Machine-learning estimates for real and hypothetical materials.

compound	method	remark	mass per unit volume [g cm⁻³]
melt-quenched amorphous Se79Hf15Te6	ML-r²SCAN+rVV10	a learned potential made the glass	5.36
melt-quenched amorphous Al0.52Ba0.21Hf0.19B0.08O0.94N0.37	ML-r²SCAN+rVV10	a learned potential made the glass	4.98
amorphous Zn62W23Ti10Co5 oxide	ML-r²SCAN+rVV10	a learned potential made the glass	5.84
a-Fe78B15Co7	ML-r2SCAN	a learned potential made the glass	7.51